Machine-learning estimates, not calculations

When Cmcm ZrTe<sub>5</sub> (010) on top of R-3m Bi (0001) is calculated with ML-predicted r2SCAN+rVV10, the interface separation energy is 0.31 J m⁻².
When Fm-3m Au (100) on top of Fm-3m AcH<sub>2</sub> (110) is calculated with ML-predicted r2SCAN+rVV10, the interface separation energy is 1.99 J m⁻².